Approximate values from a learned model for real and hypothetical materials:

Crystal & Symmetry & Theory & avg. Im ε$_{inter}$ for λ from 800 to 2500 nm \\
\hline
orthorhombic Cu4 K3 S4 & Pbam, #55 & ML-r2SCAN & 1.1 \\
tetragonal Ag1 Au7 Sr29 & I4/mmm, #139 & ML-r2SCAN+rVV10 & 30.2 \\
tetragonal As2 Cu1 Pt1 Ru1 & I-4m2, #119 & ML-r2SCAN & 29.2 \\
tetragonal Al2 Ge3 Mg1 Yb2 & P4/mbm, #127 & ML-r2SCAN & 22.4 \\
monoclinic Ca2 Ga3 Si1 & Cm, #8 & ML-r2SCAN & 27.8 \\
CaPd3Se4 & Pm-3n & ML-r2SCAN & 15.1 \\
monoclinic Pd6 Ta1 Zn1 & Cm, #8 & ML-r2SCAN & 36.8 \\
BaNi2Co & R3m & ML-r2SCAN & 27.1 \\
Y3IrSi3 & P-3m1 & ML-r2SCAN & 27.7 \\
Ca2GdO2 & I4/mmm & ML-r2SCAN & 11.6 \\
Mg2ZrAl2 & Cmmm & ML-r2SCAN & 36.5 \\
monoclinic Ca1 Pd1 Si1 & P2$_1$/c, #14 & ML-r2SCAN & 32.6 \\